Estimated by a model fitted to DFT

Task: estimate the ML-r2SCAN+rVV10 result for Pm-3m NbRh3(100) on P63/mmc WS2(0001) (remark: this method failed a lab check: work of separation).
Answer: work of separation 1.67 J/m²

Q: What does ML-r2SCAN+rVV10 give for Pm-3m Ba3SnO(111) on P63/mmc Cd(0001)?
A: The work of separation is 1.3 J/m².

Task: estimate the ML-r2SCAN+rVV10 result for Hf5Te4(110) (I4/m) deposited on ScTaO4(110) (P2/c) (remark: this method failed a lab check: work of separation).
Answer: work of separation 0.95 J/m²

Q: What does ML-r2SCAN+rVV10 give for P-3m1 HfTe2(0001) on Fm-3m Pt(110)?
A: The work of separation is 1.57 J/m².

Task: estimate the ML-r2SCAN+rVV10 result for TbTe(100) (Fm-3m) deposited on HfB2(11-20) (P6/mmm).
Answer: work of separation 1.87 J/m²

Q: What does ML-r2SCAN+rVV10 give for HfH2(112) (I4/mmm) deposited on IrO2(110) (P42/mnm)?
A: The work of separation is 4.11 J/m².

Q: What does ML-r2SCAN+rVV10 give for TaTe4(110) (P4/mcc) deposited on Sr4P2O(001) (I4/mmm) (remark: this method failed a lab check: work of separation)?
A: The work of separation is 0.81 J/m².

Task: estimate the ML-r2SCAN+rVV10 result for ScNi2(111) (Fd-3m) deposited on MgO2H2(0001) (P-3m1) (remark: this method failed a lab check: work of separation).
Answer: work of separation 1.35 J/m²

Q: What does ML-r2SCAN+rVV10 give for AlF3(01-12) (R-3c) deposited on CaSO4(010) (Cmcm)?
A: The work of separation is 0.99 J/m².

Q: What does ML-r2SCAN+rVV10 give for KMgH3(110) (Pm-3m) deposited on BaTiO3(11-20) (R3m)?
A: The work of separation is 2.08 J/m².

Task: estimate the ML-r2SCAN+rVV10 result for P63/mmc Zr2InN(0001) on P63/mmc K3Bi(0001) (remark: this method failed a lab check: work of separation).
Answer: work of separation 0.79 J/m²

Task: estimate the ML-r2SCAN+rVV10 result for Hf(0001) (P63/mmc) deposited on Rb3AuO(110) (Pm-3m) (remark: this method failed a lab check: work of separation).
Answer: work of separation 1.31 J/m²